Surrogate-model predictions

| Compound | Symmetry | Case | Method | Remark | Result |
|---|---|---|---|---|---|
| monoclinic HfO2 | P2_1/c, #14 | F-Nb pair (F(O)–Nb(Hf)) | surrogate DFT-HSE06 | shallow levels aren't counted | (0/2-) level relative to the valence band maximum 5.67 eV |
| 4H-SiC | P6_3mc, #186 | F-O pair (F(C)–O(C)) | surrogate DFT-HSE06 | shallow levels aren't counted | (3+/2+) level relative to the valence band maximum 1.44 eV |
| diamond cubic Si | - | O-S pair (O(Si)–S(Si)) | ML-predicted DFT-HSE06 | shallow levels aren't counted | (1+/0) level relative to the valence band maximum 0.8 eV |
| zinc-blende GaAs | F-43m, #216 | Hf-H pair (Hf(Ga)–H(i)) | ML-DFT-HSE06 | shallow levels aren't counted | (2+/0) level relative to the valence band maximum 0.38 eV |
| β-Ga2O3 | C2/m | Cu on Ga's site next to K on Ga's site | surrogate DFT-HSE06 | shallow levels aren't counted | (1-/2-) level relative to the valence band maximum 1.75 eV |
| rhombohedral LaAlO3 | R-3c | Fe on Al's site next to interstitial H | estimated DFT-HSE06 | shallow levels aren't counted | (2+/1+) level relative to the valence band maximum 0.72 eV |
| HfZrO4 | Pc, #7 | Cd-Mn pair (Cd(Zr)–Mn(Zr)), atomically ordered alloy | ML-DFT-HSE06 | shallow levels aren't counted | (3+/2+) level relative to the valence band maximum 0.36 eV |
| HfSiO4 | I41/amd | Sb on Hf's site next to interstitial Ni | estimated DFT-HSE06 | shallow levels aren't counted | (3+/2+) level relative to the valence band maximum 1.79 eV |
| monoclinic ZrO2 | P2_1/c, #14 | P-vacancy pair (P(O)–Vac(O)) | ML-DFT-HSE06 | shallow levels aren't counted | (8+/7+) level relative to the valence band maximum 0 eV |
| θ-Al2O3 | - | C-Sc pair (C(O)–Sc(Al)) | estimated DFT-HSE06 | shallow levels aren't counted | (4+/3+) level relative to the valence band maximum 1.21 eV |
| beta-Si3N4 | - | Al-Se pair (Al(Si)–Se(N)) | ML-predicted DFT-HSE06 | shallow levels aren't counted | (1+/0) level relative to the valence band maximum 0.22 eV |
| zinc-blende SiGe | F-43m | Hf on Ge's site next to N on Ge's site, an ordered alloy | surrogate DFT-HSE06 | shallow levels aren't counted | (0/1-) level relative to the valence band maximum 0.62 eV |
| wurtzite AlN | P6_3mc, #186 | As-Sn pair (As(N)–Sn(Al)) | estimated DFT-HSE06 | shallow levels aren't counted | (1+/1-) level relative to the valence band maximum 4.29 eV |
| wurtzite GaN | - | Nb-vacancy pair (Nb(Ga)–Vac(N)) | ML-predicted DFT-HSE06 | shallow levels aren't counted | (0/1-) level relative to the valence band maximum 3.06 eV |
| wurtzite ZnO | - | F-P pair (F(O)–P(Zn)) | estimated DFT-HSE06 | shallow levels aren't counted | (4+/2+) level relative to the valence band maximum 1.18 eV |
| alpha-quartz SiO2 | - | Mg-Y pair (Mg(Si)–Y(Si)) | ML-predicted DFT-HSE06 | shallow levels aren't counted | (1-/2-) level relative to the valence band maximum 4.31 eV |